* Bi2(SeO3)2(SeO4) (space group #15), C_{O} center: ML-DD-RSH-CAM (remark: further charges may be stable) (1+/0) thermodynamic transition level above the valence band edge 3.54 eV
* ErScS3 (space group #62), Sc_{S} center: ML-HSE06 hybrid DFT (remark: further charges may be stable; 4f levels left out) (1+/0) thermodynamic transition level above the valence band edge 2.28 eV
* Rb2AuH (space group #63), Se_{H} center: ML-HSE06 hybrid DFT (remark: further charges may be stable) (1+/0) thermodynamic transition level above the valence band edge 0.64 eV
* SrMgGe2O6 (space group #15), In_{Ge} center: ML-HSE06 hybrid DFT (remark: further charges may be stable) (1+/0) thermodynamic transition level above the valence band edge 0.85 eV
* NaMgWN3 (space group #29), Co_{Mg} center: ML-HSE06 hybrid DFT (remark: further charges may be stable) (1+/0) thermodynamic transition level above the valence band edge 0.84 eV
* Ag2GeO3 (silver metagermanate) (space group #19), Al_{Ge} center: ML-r²SCAN with HSE06 band edges (remark: further charges may be stable) (1+/0) thermodynamic transition level above the valence band edge 0.18 eV
* Pd3SnO8 (space group #11), Vac_{O} center: ML-DD-RSH-CAM (remark: further charges may be stable) (1+/0) thermodynamic transition level above the valence band edge 1.33 eV
* Ca2As2S6 (space group #14), Se_{S} center: ML-r²SCAN with HSE06 band edges (remark: further charges may be stable) (1+/0) thermodynamic transition level above the valence band edge 0.38 eV